1. Na3SnRhO6 (C2/c): ML-r²SCAN+U bulk modulus B_0 83 GPa
2. monoclinic Rb₄Y₁₄Se₁₄S₇ (#12): ML-r²SCAN bulk modulus B_0 40.7 GPa